Machine-learning estimates, not calculations

Task: estimate the surrogate r2SCAN+rVV10 result for cubic Fe3Si(110) deposited on tetragonal PbTiO3(100) (remark: this method failed a lab check: work of separation).
Answer: work of interfacial separation 1.6 J/m²

Q: What does surrogate r2SCAN+rVV10 give for rhombohedral MgPdF6(01-12) deposited on rhombohedral CaCN2(01-12)?
A: The work of interfacial separation is 0.8 J/m².